Rough figures, taken from calculations and perturbed at random.

Method: approximate r2SCAN meta-GGA; property: (2-/3-) thermodynamic transition level above the valence band edge; structure: the Ge–vacancy complex (Ge_{Si}–V_{N}) in beta-N4Si3 (P63/m, #176); value: about 4.43 eV.
The approximate r2SCAN meta-GGA result for the (3+/2+) thermodynamic transition level above the valence band edge of N on O's site in alpha-Al2O3 (R-3c) is about -0.7 eV.
Going by approximate HSE06 hybrid DFT, the (-/2-) thermodynamic transition level above the valence band edge for the Ca–F complex (Ca_{Y}–F_{O}) in cubic O3Y2 (Ia-3, #206) (remark: a level of Ca_Y–F_O(-1) may be missing) should be 5.27 eV.
If approximate HSE06 hybrid DFT is used for B on Si's site next to B on Si's site in diamond cubic Si (Fd-3m), the resulting (0/2-) thermodynamic transition level above the valence band edge is 0.51 eV.
What does approximate r2SCAN meta-GGA give for the (3+/+) thermodynamic transition level above the valence band edge of the Bi–Te complex (Bi_{Si}–Te_{Si}) in diamond cubic Si (Fd-3m, #227)? about 0.1 eV.
